# Values estimated by a neural network for known or invented materials (not calculations)

When a neutral vacant sulfur site in RbBiS2 (P2_1/c, No. 14) (S-rich conditions) is calculated with ML-r2SCAN+rVV10, the E_f is 1.80 eV.

When a neutral V vacancy in V5Mo3O20 (P1) (V-rich) is calculated with ML-r2SCAN+U, the E_f is 7.43 eV.